Formula & Space group & Functional & Birefringence \\
\hline
CsRb2PaO4 & C2/m & ML-HSE & 0.132 \\
rhombohedral Mg$_{12}$O$_{18}$Se$_6$TeW$_3$ & R3, #146 & ML-r²SCAN, of the electrons alone, at long wavelengths & 0.123 \\